# Output of a DFT surrogate for materials that may not exist (not calculations)

Q: What does ML-r²SCAN give for a neutral vacant oxygen site (Va_O) in Ir12Zn7Ca7O38 [#194] (O-rich)?
A: The defect formation enthalpy ΔHf is 2.55 eV.

Task: estimate the ML-r²SCAN result for a neutral Co vacancy in Sc2CoGe2 [C2/m] (Co-rich).
Answer: defect formation enthalpy ΔHf 0.91 eV

Task: estimate the ML-r²SCAN+U result for a neutral O vacancy in Cd2V3O8 [C2/m] (O-rich).
Answer: defect formation enthalpy ΔHf 3.84 eV

Task: estimate the ML-r²SCAN result for a neutral O vacancy in CsCeCrO4 [Imma] (O-rich).
Answer: defect formation enthalpy ΔHf 4.63 eV

Q: What does ML-r²SCAN give for a neutral vacant rhodium site (Va_Rh) in RhIrY2 [#38] (Rh-rich)?
A: The defect formation enthalpy ΔHf is 1.42 eV.

Q: What does ML-r²SCAN+U+rVV10 give for a neutral vacant oxygen site (Va_O) in Nb2Ti4O9 [#60] (O-rich)?
A: The defect formation enthalpy ΔHf is 5.87 eV.

Q: What does ML-r²SCAN give for a neutral vacant nitrogen site (Va_N) in Na2B5C2N3 [#15] (N-rich)?
A: The defect formation enthalpy ΔHf is 6.87 eV.

Task: estimate the ML-r²SCAN result for a neutral vacant yttrium site (Va_Y) in Y2Ca4GeSe5 [#12] (Y-rich).
Answer: defect formation enthalpy ΔHf 5.03 eV

Task: estimate the ML-r²SCAN result for a neutral vacant oxygen site (Va_O) in C4H8Cl2O [#15] (O-rich).
Answer: defect formation enthalpy ΔHf 2.90 eV

Task: estimate the ML-r²SCAN result for a neutral vacant silicon site (Va_Si) in NiGd3Si3 [#12] (Si-rich).
Answer: defect formation enthalpy ΔHf 2.48 eV

Q: What does ML-r²SCAN+rVV10 give for a neutral vacant iron site (Va_Fe) in LuFe3C [#221] (Fe-rich)?
A: The defect formation enthalpy ΔHf is 1.06 eV.

Q: What does ML-r²SCAN give for a neutral Ag vacancy in AgAlSnTe4 [I-4] (Ag-rich)?
A: The defect formation enthalpy ΔHf is 0.78 eV.